Output of a DFT surrogate for real and hypothetical materials:

ML-r2SCAN run on monoclinic Ba2Li2Se3 (20-1) surface [C2/m], from the bulk band edges finished: ionization potential (IP) = 4.20 eV
ML-r2SCAN and r2SCAN+rVV10 run on Tl3Mg2Cl7 [I4/mmm] finished: εs = 20.1
ML-r2SCAN+rVV10 with HSE06 band edges run on ML GaTe/NbC(100) interface (remark: this method failed a lab check) finished: Schottky barrier to the conduction band = 0.30 eV
ML-r2SCAN+rVV10 with HSE06 band edges run on TiS2(0001) [P-3m1]/Bi2TeO6(110) [Cmce] interface finished: valence band step from Bi2TeO6 to TiS2 = 1.09 eV